Estimates, from a fitted model

Columns: ML-estimated bandgap [eV]; ML-estimated Debye temperature θ_D [K]; ML-estimated thermal conductivity λ [W/(cm K)]
Al$_{0.64}$In$_{0.13}$Ga$_{0.23}$Co$_{0.1}$N$_{0.9}$: 3.48 652 0.071
Lu$_{0.6}$Nd$_{0.4}$VO$_{4}$: 3.58 397 0.063
I$_{2}$Te$_{2}$O$_{9}$ (#43): 2.88 251 0.0238
CaZnSeO: 3.46 315 0.0304
KNa$_{8}$(N$_{7}$O$_{12}$)$_{3}$: 3.24 280 0.0181
Ce$_{0.2}$Ti$_{0.8}$SiO$_{4}$: 3.30 608 0.0426
Ba2SiTe2Se1.8S0.2: 2.00 166 0.0064
Zn$_{4.3}$GaSn$_{0.7}$O$_{7}$: 3.07 438 0.090
BiP$_{2}$C$_{3}$SCl$_{10}$: 2.88 147 0.0099
Sm$_{2}$CdO$_{4}$: 3.85 339 0.0277
YTiNbO$_{6}$ (#62): 3.51 528 0.0227
Mo$_{0.2}$W$_{0.8}$S$_{2}$: 2.08 272 0.82
Pr$_{0.5}$Bi$_{1.5}$Se$_{3}$: 0.45 182 0.0062
Si$_{3}$MoO$_{8}$: 2.84 545 0.072
SbS$_{0.94}$Se$_{0.06}$Br: 2.11 163 0.0091
CrH$_{9}$C$_{3}$Br$_{3}$: 2.89 204 0.0187